We used a machine-learned model to estimate what the named method would give for every value below; these are not calculations or measurements. Some random noise has been added.

The relaxed adhesion energy (work per area to split the interface, minimized over which surface keeps the impurity) obtained with ML-estimated r2SCAN for Ni(111) bonded to Ti-terminated Ti3AlC2(0001) with Cl at 1/3 monolayer coverage in between (remark: not checked against measurements) is 0.9 J m-2.
System: a single Li interstitial at the boundary between Si(111) and a film of Re (remark: an idealized interface); functional: ML-estimated r2SCAN; dopant segregation energy: -0.2 eV.
ML-estimated r2SCAN puts the segregation energy (minimum dopant energy over interface sites minus its energy within the semiconductor) for B occupying one Si site located at the SiGe(100)/MnSi boundary (remark: an idealized interface) at -0.47 eV.
At the ML-estimated HSE06 level, the binding energy (positive if they attract) (between neutral defects) for an interstitial Li atom neighboring a substitutional Ru atom in diamond-cubic germanium (Fd-3m) is 1.0 eV.
With exchange and correlation described by ML-estimated HSE06, the overall cluster binding energy (all species neutral, positive when more stable than the fully separated parts) for a vacant site bordered by one Mg and three Te in substitutional positions in Si is 10.0 eV.
The ML-estimated r2SCAN value of the relaxed interfacial work of separation for the Ru(0001)/Si-terminated La2SiO5(010) stack with 4.8 atoms/nm² of N between the layers (remark: not checked against measurements) is about 0.8 J m-2.
Evaluating the interfacial dopant segregation energy for interstitial Hf at the buried interface of Cr3Si (A15)-covered Si(100) (remark: an idealized interface) with ML-estimated r2SCAN gives about -3.6 eV.
Method: ML-estimated HSE06; property: binding energy (positive if they attract) (between neutral defects); structure: the v_Al–Ni_Al pair in wurtzite AlN; value: 1.0 eV.
The value we adopt for the ML-estimated HSE06 binding energy (positive if they attract) (between neutral defects) of an arsenic dopant on a nitrogen site complexed with a silicon dopant on a nitrogen site in c-boron nitride is about 1.4 eV.
Based on ML-estimated HSE06, the pair binding energy (isolated defects minus complex) for neutral defects for a Si substitutional on As complexed with F at an interstitial site (Si_As–F_i) in AlAs is estimated at 1.55 eV.
The short answer is that the ML-estimated r2SCAN bulk-to-interface transfer energy (dopant energy at the best interface site minus that in the semiconductor) for a single B atom replacing Si at the junction of YGe and Si(111) (remark: an idealized interface) is about -0.7 eV.
With exchange and correlation described by ML-estimated r2SCAN, the bulk-to-interface transfer energy (dopant energy at the best interface site minus that in the semiconductor) for one N atom in place of a host Si atom where Ti2In5 meets Si(111) (remark: an idealized interface) is -3.12 eV.
This section concerns Co at an interstitial site at the interface that Si(111) forms with Mo3Si (remark: an idealized interface), whose segregation energy (minimum dopant energy over interface sites minus its energy within the semiconductor) in ML-estimated r2SCAN is -1.77 eV.
Here the energy of segregation (dopant at the optimal interface site minus dopant in the semiconductor) for As on the Si sublattice in the interfacial region of Hf5Ge3/SiGe(100) (remark: an idealized interface) is given by ML-estimated r2SCAN as -1.1 eV.
